Estimates, from a fitted model

ML-estimated lattice component of the thermal conductivity [W/mK]:
LiBaN | 2.3
Cu0.01Bi2S2.85Se0.15 (Pnma, No. 62) | 0.9
YbSr2Sb2 | 1.6
ZrTeO | 5.7
Gd0.85Fe3.4Cu0.6Sb12 | 1.3
Ta0.729Ti0.081CoSb | 2.8
Zn0.995Nb0.005Se | 14
La2.7As0.3ReO8 | 1.4
TaSe1.7S0.3 | 5.5
CuSb0.18Al0.82Te2 | 2.8
Ba3In2As4 | 0.9
YMo6S8 | 3.9
NbCoP | 13
EuGeRh3 | 4.7
GaHgAsS | 2.0
Co0.46Ag0.54GaTe2 | 2.1
TbCuP2 | 5.2
Zn5Al2As6 | 2.9
TbO2Sc | 10
NdNi2Sn1.4Ge0.6 | 3.6
BiTe3Ga | 0.64
TaTbSi | 9
Fe1.78K1.22Si | 3.6
Sr0.9Sn0.1S | 2.9
K0.5Tl0.5TbS2 | 1.8
Ga0.4In0.6P | 31
NbNiSn | 4.9
PtGaRu2 | 5.6
Ag3ZnP7 | 1.6
K4HgAs0.16P1.84 | 0.8
MnNi1.75As0.02Sb0.98 | 2.4
Ca0.92Fe4Ga11.7992Sn0.2408 | 2.6